Learned estimates of DFT results for real and hypothetical materials (not first-principles results)

[ML-r2SCAN+rVV10] PuPo₆At₃ (R3̄c): bulk modulus (K) = 20 GPa
[ML-r²SCAN] Fe3Co21Si16Ir3Ru21 (Imma): worst-axis resistivity scaling figure of merit ρ0 × λ = 30.1 ×10⁻¹⁶ Ω m²